# Learned estimates of DFT results for materials that may not exist (not calculations)

compound & method & remark & gravimetric density [g/cc] \\
\hline
melt-quenched amorphous Al2O3–ZrO2–GeO2–Lu2O3 (48.9 mol% Al2O3, 37.6 mol% ZrO2, 12 mol% GeO2, 1.5 mol% Lu2O3) & ML-r2SCAN+rVV10 & a learned potential made the glass & 4.13 \\